Estimates, from a fitted model

Columns: ML-estimated transverse sound velocity [km/s]; ML-estimated volume per atom [Å³/atom]; ML-estimated highest phonon frequency [cm⁻¹]; ML-estimated Young's modulus [GPa]; ML-estimated temperature of fusion [K]
NaBiSe3: 1.40, 27.7, 213, 29, 776
C2/c SrZnGe2O6: 3.03, 12.76, 882, 120, 1518
Ba0.92Ni4Sn4.8Sb7.2: 2.42, 23.3, 213, 110, 1063
DySiRh3: 2.75, 15.65, 370, 200, 1897
SnMgAs2: 2.28, 27.1, 300, 60, 1051
Rh4CeLa: 1.99, 18.27, 236, 120, 1692
antimony(V) fluoride: 1.96, 15.06, 745, 34, 374
Ca0.9Cd0.1H2O2: 2.89, 10.70, 3808, 51, 976